Within ML-r2SCAN, Ge at infinite dilution in Sn (Fd-3m) is found to have an impurity solution energy relative to its pure element of 0.32 eV.

Ti at infinite dilution in Zr (P6_3/mmc) was studied in ML-r2SCAN, where its impurity solution energy relative to its pure element equals 0.26 eV.

Sn at infinite dilution in fcc In was studied in ML-r2SCAN, where its impurity solution energy relative to its pure element equals 0.40 eV.

Within ML-r2SCAN, V at infinite dilution in fcc Cu is found to have an impurity solution energy relative to its pure element of 0.81 eV.

Zn at infinite dilution in γ-Ni was studied in ML-r2SCAN, where its impurity solution energy relative to its pure element equals -0.38 eV.

A dilute Se solute in Mn (Im-3m) was studied in ML-r2SCAN, where its impurity solution energy relative to its pure element equals 0.11 eV.

Within ML-r2SCAN, Cu at infinite dilution in fcc Rh is found to have an impurity solution energy relative to its pure element of 0.30 eV.